Machine-learning estimates, not calculations

Crystal	Functional	Remark	Work of separation [J/m²]
I-42m Cu2ZnGeS4(001) with a P4/nmm CaHCl(001) overlayer	ML-r2SCAN+rVV10	-	0.38
Pnma PtSi(101) on P21/c LaVO4(010)	ML-r2SCAN+rVV10	this method failed a lab check: work of separation	0.72
P-6m2 NbN(10-10) on I4/m Nb4N5(100)	ML-r2SCAN+rVV10	-	1.82
Pm-3m VTc(100) on P-3m1 BaMg2P2(10-11)	ML-r2SCAN+rVV10	this method failed a lab check: work of separation	2.08